ML estimates for materials that may not exist (not calculations).

At the ML-r²SCAN+rVV10 level, Pb (001) on an YF₃ (001) substrate (remark: this method failed a lab check) shows a work of separation of 0.4 J/m².
According to ML-r²SCAN+rVV10, Fe (110) on a ZnAl₂O₄ (001) substrate (remark: this method failed a lab check) has a work of separation of 1.2 J/m².
According to ML-r²SCAN+rVV10, Au (111) on an AlN (101̄0) substrate (remark: this method failed a lab check) has a work of separation of 1.8 J/m².
At the ML-r²SCAN+rVV10 level, Pb (111) on an α-silicon nitride-type Si₃N₄ (101̄0) substrate (remark: this method failed a lab check) shows a work of separation of 1.2 J/m².
According to ML-r²SCAN+rVV10, Pb (001) on an IrSi (010) substrate (remark: this method failed a lab check) has a work of separation of 1.8 J/m².
At the ML-r²SCAN+rVV10 level, Re(0001) on SrO(001) (rock salt structure) (remark: this method failed a lab check) shows a work of separation of 1.0 J/m².
According to ML-r²SCAN+rVV10, CuZn (110) on a NiGe (210) substrate (remark: this method failed a lab check) has a work of separation of 2.4 J/m².
According to ML-r²SCAN+rVV10, CuZn (110) on a Si-terminated La₂SiO₅ (010) substrate (remark: this method failed a lab check) has a work of separation of 0.8 J/m².
According to ML-r²SCAN+rVV10, Sc(0001) on KCl(110) (rock salt structure) (remark: this method failed a lab check) has a work of separation of 0.6 J/m².
According to ML-r²SCAN+rVV10, La (001) on a TaB (111) substrate (remark: this method failed a lab check) has a work of separation of 2.9 J/m².
At the ML-r²SCAN+rVV10 level, Pd (111) on a LiCl (110) substrate (remark: this method failed a lab check) shows a work of separation of 0.7 J/m².
At the ML-r²SCAN+rVV10 level, La(111) on Sn-ended Zr2SnC(0001) (211 MAX structure) (remark: this method failed a lab check) shows a work of separation of 2.6 J/m².
At the ML-r²SCAN+rVV10 level, Pt3Sn(111) on BaWO4(001) (scheelite structure) (remark: this method failed a lab check) shows a work of separation of 0.6 J/m².
At the ML-r²SCAN+rVV10 level, AgMg (110) on an OsB₂ (110) substrate (remark: this method failed a lab check) shows a work of separation of 2.7 J/m².
According to ML-r²SCAN+rVV10, Fe(110) on V-ended SrVO3(001) (cubic perovskite structure) (remark: this method failed a lab check) has a work of separation of 2.6 J/m².
At the ML-r²SCAN+rVV10 level, Au(111) on Mo-ended Mo3Si(110) (A15 structure) (remark: this method failed a lab check) shows a work of separation of 3.5 J/m².
At the ML-r²SCAN+rVV10 level, Au (001) on a MgTiO₃ (0001) substrate (remark: this method failed a lab check) shows a work of separation of 0.8 J/m².
According to ML-r²SCAN+rVV10, Ta(110) on Mg2SiO4(100) (olivine structure) (remark: this method failed a lab check) has a work of separation of 1.2 J/m².
At the ML-r²SCAN+rVV10 level, CuPd (110) on a Ta₂Si (101) substrate (remark: this method failed a lab check) shows a work of separation of 4.2 J/m².
At the ML-r²SCAN+rVV10 level, Mo (110) on a WO₃ (001) substrate (remark: this method failed a lab check) shows a work of separation of 1.9 J/m².
At the ML-r²SCAN+rVV10 level, RuAl (110) on a Si-terminated W₅Si₃ (110) substrate (remark: this method failed a lab check) shows a work of separation of 3.9 J/m².
According to ML-r²SCAN+rVV10, Ir(111) on LiYF4(101) (scheelite structure) (remark: this method failed a lab check) has a work of separation of 0.5 J/m².
According to ML-r²SCAN+rVV10, Pd (111) on a Ta-terminated Ta₂N (101̄1) substrate (remark: this method failed a lab check) has a work of separation of 5.3 J/m².
At the ML-r²SCAN+rVV10 level, Ta (110) on a WB (110) substrate (remark: this method failed a lab check) shows a work of separation of 4.9 J/m².
At the ML-r²SCAN+rVV10 level, CuAu(101) on Ga2O3(010) (β-gallia structure) (remark: this method failed a lab check) shows a work of separation of 1.5 J/m².
According to ML-r²SCAN+rVV10, Tl (0001) on a Nb₂O₅ (100) substrate (remark: this method failed a lab check) has a work of separation of 0.5 J/m².
At the ML-r²SCAN+rVV10 level, Ag(001) on LaPO4(001) (monazite structure) (remark: this method failed a lab check) shows a work of separation of 0.6 J/m².
According to ML-r²SCAN+rVV10, TiAl(101) on Mo-ended Mo3Si(110) (A15 structure) (remark: this method failed a lab check) has a work of separation of 4.2 J/m².
According to ML-r²SCAN+rVV10, Mg(0001) on SiC(110) (zinc blende structure) (remark: this method failed a lab check) has a work of separation of 2.2 J/m².
According to ML-r²SCAN+rVV10, CuAu(101) on LiTaO3(11−20) (lithium niobate structure) (remark: this method failed a lab check) has a work of separation of 0.9 J/m².
According to ML-r²SCAN+rVV10, CuZn (110) on a MgAl₂O₄ (001) substrate (remark: this method failed a lab check) has a work of separation of 0.6 J/m².
According to ML-r²SCAN+rVV10, Zn (0001) on a corundum-type Al₂O₃ (112̄0) substrate (remark: this method failed a lab check) has a work of separation of 0.6 J/m².